Neural-network predictions.

We ran ML-r2SCAN meta-GGA on La4PdCBi (Cmcm) and found that its E_coh per atom is 4.93 eV/atom.
When P63/mmc AlTi4N3(0001) on top of R-3m Bi2Te3(0001) is calculated with ML-r²SCAN+rVV10, the minimum interfacial distance is 2.67 Å.
We ran ML-HSE06 hybrid DFT on SrSnGeO4 (P212121) and found that its estimated smallest direct gap including spin–orbit coupling (SOC) is 3.92 eV.
When LaYCuAl (P4mm) is calculated with ML-r2SCAN meta-GGA, the imaginary part of the interband dielectric function at 5 eV is 6.32.
When Sr2MgBi4Te9 (C2/m) is calculated with ML-r2SCAN meta-GGA, the vibrational free energy at 298 K is -73 meV per atom.
When amorphous W40La31Al20Y9 oxide is calculated with ML-r²SCAN with HSE06's shift (remark: a learned potential made the glass; this method failed a lab check), the refractive index at 633 nm is 1.936.
When CsDySe2 (R-3m) is calculated with ML-r²SCAN+rVV10, the vibrational free energy at 200 K is -17.2 meV per atom.
When HfSe (P4/nmm) is calculated with ML-r²SCAN+rVV10, the bulk modulus is 62 GPa.
When Cs3NaAg2N2 (Pm) is calculated with ML-r²SCAN+rVV10 shifted to the HSE06 gap, the birefringence value (Δn) at λ = 589 nm is 0.84.
When Cs12Si3P2O20 (P1) is calculated with ML-r²SCAN+rVV10 and r²SCAN, the electron-polaron binding energy E_b is 141 meV.
We ran ML-r²SCAN+rVV10 on RbSrYCl6 (P312) and found that its electron DOS mass m_de is 8.2 mₑ.
We ran ML-r2SCAN meta-GGA on Ac3O4Br (P4/mmm) and found that its estimated SOC-corrected band gap is 3.20 eV.